Surrogate-model predictions

{"compound": "BeO", "space_group": "P63mc", "system": "Pd migration by the interstitial mechanism, wurtzite, charge +2", "method": "surrogate DFT (r2SCAN)", "migration barrier [eV]": 1.39}